These calculated values have been blurred a little, so none is exact.

For Sn on the In site adjacent to Cd on the In site in zinc-blende InP (F-43m, no. 216), the binding energy of the complex (EF at the VBM, > 0 is attractive) expected from approximate HSE06 is 0.73 eV.
The metastable (+3/+4) charge transition level above the VBM for a vacancy on the O sublattice adjacent to S on the O site in monoclinic Ga2O3, according to approximate HSE06, is about 2.74 eV.
[approximate HSE06] The binding energy of the complex (neutral defects, > 0 is attractive) for Sn on the Ge site adjacent to P on the Ge site in zinc-blende SiGe (atomically ordered alloy) (remark: P_Ge–Sn_Ge(+1) can rearrange into a lower defect; Sn_Ge(0) can rearrange into a lower defect) is 0.27 eV.
For a system consisting of interstitial Cr diffusion in α-quartz GeO2 (+2 charge state, unpaired electrons: 4), the approximate r2SCAN 3D migration energy Em (upper bound) is 0.96 eV.
In this work, the lowest energy found relative to the nearest-neighbour configuration for defects 3.61 Å apart in charge state +2 for a vacancy on the N sublattice adjacent to C on the N site in cubic BN (remark: C_N–v_N can rearrange into a lower defect) at the approximate r2SCAN level is about 0.84 eV.
Checked the approximate HSE06 binding energy of the complex (Al_{Si}^{0} + Si_{N}^{+2} + 2 h⁺ ⇌ (Al_{Si}–Si_{N})^{+4}, > 0 is attractive) for Al on Si's site next to Si on N's site in β-Si3N4 (P63/m) (remark: Al_Si–Si_N(+4) may not be converged) and got about 3.99 eV.
As for diffusion of the O_{C}-V_{C} complex in 3C-SiC (+2 charge state), the 3D migration barrier with approximate HSE06 comes out at 5.4 eV.
Density functional theory with approximate r2SCAN puts the interfacial segregation energy relative to bulk Al0.25Ga0.75As for B in place of Al or Ga at the interface of Al0.25Ga0.75As on GaAs(001) (0.78×10¹⁴ per cm²) at about 0.0 eV.
We consider Au with F in solid solution (600 K), for which the approximate r2SCAN most negative segregation energy is 0.2 eV.
